Estimated by a model fitted to DFT

According to estimated HSE06, the first-neighbour pair formed by the W_Hf substitutional defect and the K interstitial in monoclinic HfO2 (remark: shallow levels aren't counted) has a position of the +1/0 level above the VBM of 4.5 eV.
According to ML-HSE06, Sn on C's site next to interstitial Be in 4H-SiC has a fixed-charge binding energy for Sn_C(0) + Be_i(+2) → Sn_C–Be_i(+2) of 0.78 eV.
According to ML-estimated DFT-HSE06, Pd on a lattice site neighboring vanadium at an interstitial site in Si-I has an Eb ((Pd_Si–vanadium_i)^{2+} from Pd_Si^{0} + vanadium_i^{2+}, > 0 is attractive) of 0.86 eV.